These calculated values have been blurred a little, so none is exact

Q: What does approximate r2SCAN give for the interstitial Br atom [-1] in HfO2 (Pca21) (polar orthorhombic) (remark: In r2SCAN a form with the displaced host atom further from the guest, or the host further rearranged, lies up to 0.3 eV below the lowest compact form)?
A: The long-range migration barrier (along [0 0 1]) is 0.92 eV.

Task: estimate the approximate HSE06 result for S on C's site next to interstitial H in 4H-SiC.
Answer: binding energy (positive if they attract) (Fermi level at the conduction band's bottom) 0.77 eV

Q: What does approximate HSE06 give for the nearest-neighbour configuration of the Al monovacancy and the Hf-on-Al substitution in wurtzite AlN (remark: v_Al can rearrange into a lower defect)?
A: The reaction energy gain for Hf_Al(+1) + v_Al(-1) → Hf_Al–v_Al(0) is 1.39 eV.

Task: estimate the approximate HSE06 result for C at a site normally held by Al paired with substitutional Ge on the Al site at nearest-neighbour distance in alpha-Al2O3 (R-3c).
Answer: fixed-charge binding energy (q = +2) 0.63 eV

Q: What does approximate HSE06 give for the Sc_Zr-Ta_Zr pair in monoclinic ZrO2?
A: The 0/-1 level relative to the VBM is 4.7 eV.

Task: estimate the approximate r2SCAN result for mobile interstitial C [+4] in rutile GeO2.
Answer: diffusion barrier (along [0 0 1]) 1.39 eV

Q: What does approximate HSE06 give for C on the O sublattice directly beside the Mg-on-Si substitution in α-quartz SiO2 (P3221) (remark: C_O–Mg_Si(-3) may not be converged)?
A: The transition level above valence band (-2/-3) is 6.24 eV.

Q: What does approximate HSE06 give for vacancy-mediated Cl diffusion in BeO (P63mc) (wurtzite, on O's site, paired with a vacancy of O, charge +1) (remark: At the highest saddle the closed shell isn't the lowest electronic state)?
A: The migration barrier (within the (0 0 1) plane) is 5.18 eV.

Q: What does approximate HSE06 give for C on B's site next to a vacancy of B in cubic BN (remark: v_B(-3) may not be converged)?
A: The energy gain upon C_B(+1) + v_B(-3) → C_B–v_B(-2) is 2.41 eV.

Q: What does approximate HSE06 give for arsenic on the nitrogen site paired with an extra, interstitial nitrogen atom in wurtzite GaN (remark: As_N–N_i(-1) is lower with its parts further apart)?
A: The pair binding energy (As_N(0) + N_i(-1) → As_N–N_i(-1)) is -0.37 eV.

Q: What does approximate HSE06 give for substitutional Sc on the Hf sublattice beside Al substituting for Zr in HfZrO4 (Pc) (an ordered alloy) (remark: the host may rearrange around Al_Zr–Sc_Hf(0); Al_Zr–Sc_Hf can rearrange into a lower defect)?
A: The binding energy for all-neutral constituents is 0.9 eV.

Task: estimate the approximate HSE06 result for a single Fe atom replacing Ga with Ca occupying one Ga site as its nearest neighbour in β-Ga2O3.
Answer: fixed-charge binding energy for Ca_Ga(-1) + Fe_Ga(0) → Ca_Ga–Fe_Ga(-1) 0.04 eV

Q: What does approximate HSE06 give for an empty O lattice site and Mg occupying one Al site side by side in rhombohedral LaAlO3?
A: The transition level above valence band (+1/0) is 3.79 eV.

Task: estimate the approximate HSE06 result for the +3 state of diffusing La interstitials in diamond (remark: In r2SCAN, with 2 unpaired electrons, a form that isn't compact lies up to 1.6 eV below the one that the barrier counts from).
Answer: migration enthalpy (in all three dimensions) 2.42 eV

Task: estimate the approximate HSE06 result for a missing Si atom in beta-Si3N4 (remark: v_Si can rearrange into a lower defect).
Answer: -2/-3 thermodynamic level (from VBM) 3.16 eV

Task: estimate the approximate HSE06 result for the F_S-O_S complex in 2H-MoS2 (P63/mmc).
Answer: association energy for F_S(0) + O_S(0) → F_S–O_S(0) 0.32 eV